Compound; Symmetry; Case; Theory; Remark; Result
ZnAg2HfSe4; I222; -; ML-r2SCAN+rVV10; -; hole mass 0.56 m_e
PtIn2Te5; R3m; neutral In vacancy, In-rich; ML-r2SCAN; -; formation energy 1.48 eV
Mg₃SnSb₄Mo₄(011) surface; No. 70; -; ML-r2SCAN; -; work function 4.14 eV
a-Zr₀.₅₆Ba₀.₂₉Nb₀.₁₅O₁.₇₈₅; -; -; ML-r2SCAN+rVV10; a learned potential made the glass; density 5.22 g/cm³
a-Si–C–N–H (18 at.% Si, 21 at.% C, 17 at.% N and 44 at.% H, 1.831 g/cc); -; -; ML-r2SCAN; a learned potential made the glass; static dielectric constant 4.85
a-B₂₅Fe₁₅N₅₁Nb₉; -; -; ML-r2SCAN; "a learned potential made the glass; the modulus is about 15% above a fully relaxed glass's"; Young's modulus 135 GPa
a-Si₀.₅₃Mg₀.₃₂Ti₀.₁₅OxNy (N/(N+O) = 0.31); -; -; an ML model of a learned potential; -; density 2.89 g/cm³
ordered GaSb₀.₅As₀.₅; No. 115; vacancy-mediated gallium self-diffusion, ion charge: 3, path: the easiest; ML-r2SCAN+rVV10 on a learned potential's paths; -; migration barrier 1.49 eV
Cu(001)/SnO(001); -; -; ML-r2SCAN+rVV10 with HSE06 band edges; -; electron barrier -0.30 eV
1L MoTe₂/Al(100); -; -; ML-r2SCAN+rVV10 with HSE06 band edges; this method failed a lab check; electron barrier 0.63 eV
junction between Mg₀.₅Hg₀.₅Te and MgSe, (001) orientation, at the in-plane lattice constant of ZnTe; -; -; ML-HSE06 + SOC; this method failed a lab check; electron barrier from the first layer into the second 0.67 eV
a-As₃₇Ge₁₉S₄₄; -; -; ML-r2SCAN with HSE06's shift; "a learned potential made the glass; this method failed a lab check"; predicted Tauc gap 1.58 eV